Machine-learning estimates, not calculations

formula & space group & case & theory & remark & result \\
\hline
wurtzite GaN & P63mc & Mg on Ga's site next to Y on Ga's site & ML-predicted hybrid DFT (HSE06) & - & pair binding energy (neutral pair from neutral constituents, positive means attraction) 0.08 eV \\
4H-SiC & - & aluminum replacing silicon neighboring interstitial nitrogen & ML-predicted hybrid DFT (HSE06) & - & pair binding energy (($\mathrm{Al_{Si}}$-$\mathrm{N_{i}}$)$^{2-}$ from $\mathrm{Al_{Si}}^{-}$ + $\mathrm{N_{i}}^{-}$, positive means attraction) -0.31 eV \\
o-HfO$_2$ & Pca2$_1$ & interstitial hydrogen neighboring interstitial manganese & surrogate hybrid DFT (HSE06) & shallow levels aren't counted & (2+/3+) thermodynamic transition level below the conduction band edge 3.52 eV \\
α-Al2O3 & R-3c & interstitial Al next to interstitial O & estimated hybrid DFT (HSE06) & shallow levels aren't counted & (0/+) thermodynamic transition level above the valence band edge 6.94 eV \\
c-Si & - & substitutional nickel atom neighboring interstitial vanadium & ML-estimated hybrid DFT (HSE06) & shallow levels aren't counted & (−/0) thermodynamic transition level above the valence band edge 0.94 eV \\
monoclinic ZrO$_2$ & P2$_1$/c & phosphorus replacing zirconium neighboring scandium replacing zirconium & surrogate hybrid DFT (HSE06) & - & pair binding energy (Fermi level in the middle of the gap, positive means attraction) 0.4 eV \\